Calculated results with some random noise added

1. θ-Al2O3 (C2/m), Ga_Al-V_Al pair: approximate HSE06 (remark: Ga_Al–v_Al(-3) may not be converged; v_Al(-3) may not be converged) defect-pair binding energy for Ga_Al(0) + v_Al(-3) → Ga_Al–v_Al(-3) -0.19 eV
2. β-Ga2O3 (C2/m), first-neighbour pair formed by Ge occupying one Ga site and In substituting for Ga: approximate HSE06 binding energy when E_F lies at mid-gap 0.24 eV
3. wurtzite ZnO, one N atom in place of a host O atom and Sn substituting for Zn on neighbouring sites: approximate HSE06 binding energy in the neutral charge state 3 eV
4. 4H-SiC, Ga substituting for Si adjacent to Mg occupying one Si site: approximate HSE06 binding energy of the pair in charge state 0 0.33 eV